Estimated by a model fitted to DFT

Within ML-estimated r²SCAN+rVV10, tetragonal MnPt(101) on top of tetragonal CrO₂(100) is found to have an interface separation energy of 2.42 J/m².
cubic Ag(110) on top of hexagonal Pt₂Si₃(10-10) was studied in ML-estimated r²SCAN+rVV10, where its interface separation energy equals 1.93 J/m².
Within ML-estimated r²SCAN+rVV10, hexagonal WC(10-10) on top of cubic RuS₂(100) (remark: this method failed a lab check: work of separation) is found to have an interface separation energy of 2.35 J/m².
Within ML-estimated r²SCAN+rVV10, cubic TbMg(111) on top of tetragonal V₅Si₃(110) is found to have an interface separation energy of 2.93 J/m².
Fm-3m LaH2(111) on P6/mmm Li3N(10-10) was studied in ML-estimated r²SCAN+rVV10 (remark: this method failed a lab check: work of separation), where its interface separation energy equals 0.94 J/m².
orthorhombic V₃B₄(112) on top of cubic CdS(111)A was studied in ML-estimated r²SCAN+rVV10 (remark: this method failed a lab check: work of separation), where its interface separation energy equals 1.48 J/m².
Within ML-estimated r²SCAN+rVV10, cubic SrMg(100) on top of tetragonal Mo₂N(001) is found to have an interface separation energy of 2.75 J/m².
Within ML-estimated r²SCAN+rVV10, F-43m ZnS(100) on Pnma Sb2S3(100) is found to have an interface separation energy of 0.36 J/m².
Within ML-estimated r²SCAN+rVV10, cubic Nb₃Au(110) on top of cubic PbS(110) (remark: this method failed a lab check: work of separation) is found to have an interface separation energy of 2.63 J/m².
Within ML-estimated r²SCAN+rVV10, hexagonal Ti(10-10) on top of tetragonal WB(001) is found to have an interface separation energy of 5.22 J/m².
Within ML-estimated r²SCAN+rVV10, Ta-terminated TaN(0001) (tungsten carbide type) with a Ca(111) overlayer (remark: this method has passed no lab check, and failed one on pairs that react) is found to have a work of interfacial separation per unit area of 2.64 J/m².
tetragonal Nb₅Si₃(100) on top of tetragonal CaWO₄(001) was studied in ML-estimated r²SCAN+rVV10 (remark: this method failed a lab check: work of separation), where its interface separation energy equals 1.68 J/m².
Within ML-estimated r²SCAN+rVV10, orthorhombic perovskite-type NaTaO₃(010) with a Bi(0001) overlayer (remark: this method failed a lab check: a work of adhesion's change between two substrates) is found to have a work of interfacial separation per unit area of 0.33 J/m².
orthorhombic PdSi(111) on top of cubic Cu(110) was studied in ML-estimated r²SCAN+rVV10, where its interface separation energy equals 2.87 J/m².
cubic ScAl₃(110) on top of cubic MgPd(100) was studied in ML-estimated r²SCAN+rVV10, where its interface separation energy equals 3.55 J/m².
hexagonal V₂AlC(0001) on top of orthorhombic Ni₃B(010) was studied in ML-estimated r²SCAN+rVV10, where its interface separation energy equals 5.67 J/m².
cubic Co(110) on top of orthorhombic Mo₂C(010) was studied in ML-estimated r²SCAN+rVV10, where its interface separation energy equals 4.11 J/m².
orthorhombic TaB(010) on top of cubic CsPbBr₃(110) was studied in ML-estimated r²SCAN+rVV10 (remark: this method failed a lab check: work of separation), where its interface separation energy equals 1.65 J/m².
Within ML-estimated r²SCAN+rVV10, tetragonal ZnSnP₂(110) on top of orthorhombic Sr₂Nb₂O₇(010) is found to have an interface separation energy of 0.81 J/m².
cubic LiTl(100) on top of cubic LuMg(110) was studied in ML-estimated r²SCAN+rVV10, where its interface separation energy equals 1.82 J/m².
Within ML-estimated r²SCAN+rVV10, hexagonal YB₂(10-11) on top of hexagonal Ni₃N(0001) is found to have an interface separation energy of 3.79 J/m².
cubic ZrW₂(100) on top of cubic NbIr₃(100) was studied in ML-estimated r²SCAN+rVV10, where its interface separation energy equals 6.29 J/m².
Within ML-estimated r²SCAN+rVV10, orthorhombic SiS₂(010) on top of tetragonal CuInS₂(110) is found to have an interface separation energy of 0.2 J/m².
cubic TbZn(111) on top of tetragonal HgI₂(001) was studied in ML-estimated r²SCAN+rVV10 (remark: this method failed a lab check: work of separation), where its interface separation energy equals 2.58 J/m².